Neural-network predictions (not simulated directly).

We ran ML-DFT (r2SCAN) on Ba3CdCa2W2O12 (P1) and found that its optical permittivity ε_opt is 4.27.
When YAuSnS3 (yttrium gold tin sulfide) (Cmcm) is calculated with ML-r²SCANh, the optical permittivity ε_opt is 8.9.
When Cu5ZnTi4Ta4O24 (P222) is calculated with ML-HSE06, on the structure from r²SCAN+U, the optical permittivity ε_opt is 5.24.
When Ba2PtN2 (barium platinum nitride) (I4/mmm) is calculated with ML-hybrid DFT (HSE06), the optical permittivity ε_opt is 7.42.
We ran ML-HSE06, on the structure from r²SCAN+rVV10 on ordered Al0.75Ga0.25AgSe1.5S0.5 (P-1) and found that its HSE06 electronic dielectric constant is 5.74.
When Sc2TiSnO6 (scandium titanium tin oxide) (P63/mcm) is calculated with ML-DFT (r2SCAN), the r2SCAN-calculated ε_inf is 5.06.
We ran ML-r²SCANh on ordered Ba0.2Sr0.8O (C2/m) and found that its optical permittivity ε_opt is 3.46.
When Ba3YSc3Se9 (P63/m) is calculated with ML-DFT (r2SCAN), the optical permittivity ε_opt is 6.27.
We ran ML-DFT (r2SCAN) on KAuF4 (C2/c) and found that its optical permittivity ε_opt is 2.37.
We ran ML-DFT (r2SCAN) on Li2TeO3 (P4332) and found that its optical permittivity ε_opt is 3.04.
We ran ML-DFT (r2SCAN) on BiAsS3 (P2221) and found that its optical permittivity ε_opt is 9.3.
When Sr2FeRuO6 (P1) is calculated with ML-hybrid DFT (HSE06), the optical permittivity ε_opt is 6.08.
We ran ML-PBE0 on CaCuAsO4 (Imma) and found that its optical permittivity ε_opt is 3.25.
We ran ML-hybrid DFT (HSE06) on MnV2TeO7 (P-1) and found that its optical permittivity ε_opt is 4.34.
We ran ML-DFT (r2SCAN) on Pb3Ga4Al6GeO20 (P-3) and found that its optical permittivity ε_opt is 3.34.
When scheelite-type KIO4 is calculated with ML-hybrid DFT (HSE06), the optical permittivity ε_opt is 2.53.